ML estimates (not simulated directly)

We ran ML-r²SCAN+rVV10 shifted to the HSE06 gap on the rubidium gold sulfide RbAuS<sub>2</sub> (P4/mbm) and found that its threshold energy for direct absorption of 1 per micrometer is 2.63 eV.